Machine-learning estimates (not simulated directly)

With ML-r²SCAN+rVV10, we obtain for TaSb3As4O20 (#4) a bulk modulus of 72 GPa.
With ML-r²SCAN+rVV10, we obtain for the Nb2C(01−12) (anti-CdI2 structure)–Os(0001) interface (remark: this method failed a lab check) a work of separation of 4.3 J/m².
With ML-DFT-r2SCAN, we obtain for Sm4GaBiS9 (samarium gallium bismuth sulfide) (#41) a mean electron mass of 2.0 m_e.
With ML-DFT-r2SCAN, we obtain for a neutral Ca vacancy in CaAl9GeO15(BO3) (P63/m) (Ca-rich) a defect formation energy of 10.3 eV.
With ML-DFT-r2SCAN, we obtain for the K2Na5Li5Al2As6 (0 2 1) surface (#2) an ionization energy of 2.8 eV.
Calculations on Yb4OCl6 (P63mc) with ML-DFT-r2SCAN yield a static permittivity of 10.
With ML-DFT-r2SCAN, we obtain for the Vac(O)⁰ defect in Ga2IrO5 (gallium iridium oxide) (#109) (O-rich) a defect formation energy of 3.2 eV.
With ML-r²SCAN with HSE06 band edges, we obtain for a Mg3La/BAs(001) Schottky junction (remark: this method failed a lab check) an electron barrier of 1.1 eV.
With ML-r²SCAN+U and HSE06, we obtain for Ni(BrO3)2 (#205) a static permittivity of 5.6.
With ML-DFT-r2SCAN, we obtain for the Zr–Ti antisite pair in Zr5TiN2 (zirconium titanium nitride) (#10) (charge: 0) an energy to exchange two nearby atoms of 0.3 eV.
With ML-DFT-HSE06, we obtain for the Vac(Mg) defect in CaMg2As2 (calcium magnesium arsenide) (#164) (remark: further charges may be stable) a transition level above valence band (+1/0) of 0.0 eV.
Calculations on the As(Se) defect in ZnSe (zinc selenide) (#186) with an ML model of the study of a defect (r²SCAN, against HSE06's band edges) (remark: further charges may be stable) yield a defect's formation energy in mid-gap, under the growth that favours it of 0.5 eV.
With ML-r²SCAN, from the Fermi surface, we obtain for Ca2PtZn2Ge3 (P63/mmc) a mean plasma frequency of 3.8 eV.
With ML-r²SCAN0, we obtain for Sr3CuNb2O9 (strontium copper niobium oxide) (#12) a static permittivity of 41.
Calculations on P on Se's site in SrCu2Se2 (I41/amd) with ML-DFT-HSE06 (remark: further charges may be stable) yield a transition level above valence band (+1/0) of 0.2 eV.
Calculations on Al6H12Pt6C6N8O31 (#164) with ML-DFT-r2SCAN (remark: without LO-TO splitting) yield a top optical phonon of 3775 cm-1.
Calculations on the (100) surface of Co5O8 (C2/m) (from the bulk band edges) with ML-DFT-HSE06 yield an ionization energy of 6.6 eV.
Calculations on a (1 0 3)-oriented surface of LiMgRhO4 (lithium magnesium rhodium oxide) (#74) (from the bulk band edges) with ML-DFT-HSE06 yield an ionization energy of 6.6 eV.
Calculations on Ni2SiO4 (Imma) with ML-r²SCAN+rVV10 yield an energy of formation of -2.0 eV/atom.
With ML-r²SCAN+rVV10, we obtain for Cs2ZrI2Cl4 (C2/m) a mean electron mass of 3 m_e.
With ML-r²SCAN+rVV10, we obtain for I4/mcm Ni2B(101) on P63mc ZnO(10-10) (remark: this method failed a lab check) a work of separation of 2.1 J/m².
With ML-r²SCAN+D4, we obtain for the Va(S)⁰ defect in KAg2VS4 (potassium silver vanadium sulfide) (#121) (S-rich) a defect formation energy of 2.0 eV.
With ML-DFT-r2SCAN, we obtain for Sc5Rh4Mg intermetallic (#123) an estimated band gap of 0.0 eV.
With ML-DFT-r2SCAN, we obtain for Ni2In2Ga (P-3m1) a bulk modulus of 118 GPa.